A fitted model's guesses for materials that may not exist (not first-principles results)

Sb(CrO4)F3 (P-421c) was studied in ML-r²SCAN+rVV10, where its predicted energy band gap equals 2.62 eV.
amorphous Ba0.6C0.4O1.02N0.25 on GaN was studied in ML-r²SCAN with hybrid band edges (remark: a learned potential made the glass; this method failed a lab check), where its conduction band offset ΔEc (positive if lower in GaN) equals 1.44 eV.
Within ML-r²SCAN, CsBi7Sb8F60 (P-4m2) (remark: without LO-TO splitting) is found to have a maximum zone-center phonon frequency (no LO-TO splitting) of 682 1/cm.
InAlP (In content 37.5%)/In0.5Al0.0625Ga0.4375As0.3125P0.6875 (substrate: In0.25Ga0.75As(001)) was studied in ML-HSE06 + SOC (remark: this method failed a lab check), where its valence band offset ΔEv (positive if lower in In0.5Al0.0625Ga0.4375As0.3125P0.6875) equals -0.37 eV.
Within ML-r²SCAN, LiTb6Hf22 (R3m) is found to have a K0 of 83 GPa.
Within ML-r²SCAN+rVV10, ζ-Fe2N-structured Mo2C(110) with a Sn(100) overlayer (remark: this method failed a lab check) is found to have a reversible work per unit area to separate the interface into two free surfaces of 2.80 J m⁻².
a cubic HfIr3(110)/cubic K2S(111) stack was studied in ML-r²SCAN+rVV10 with HSE06 band edges (remark: this method failed a lab check), where its n-type barrier height equals 0.35 eV.
The (011) facet of SrSn3Se4 (Cmmm) was studied in ML-r²SCAN+rVV10, where its γ_surf equals 0.36 J m⁻².
Within ML-r²SCAN, fergusonite-type SmTaO4 (at a temperature of 300 K) is found to have a κ_lat without phonon-isotope scattering of 5.1 W/mK.
O vacancy hopping in SrTe2O7 (Imma) (ion charge: 1, path: the easiest) was studied in ML-HSE06 on a learned potential's paths, where its migration energy equals 0.84 eV.
The (111) surface of HfAl (Cmcm) was studied in ML-RPBE, where its adsorption energy of CO calculated with the RPBE functional equals -1.80 eV.
HfNbN (P4/nmm) was studied in ML-r²SCAN, where its electrical resistivity at 300 K equals 24.3 micro-ohm cm.